Hf9C6Sb2 (C2/m); ML-r2SCAN; K0: 159 GPa